ML estimates for real and hypothetical materials.

Calculations on F vacancy hopping in CaIF (#141) (ion charge: -1, path: the easiest) with ML-r2SCAN on a learned potential's paths yield an E$_{mig}$ of 0.61 eV.
With ML-HSE06 on a learned potential's paths, we obtain for Cu vacancy hopping in VGa$_2$CuN$_4$ (#17) (ion charge: 3, path: the easiest) an E$_{mig}$ of 1.25 eV.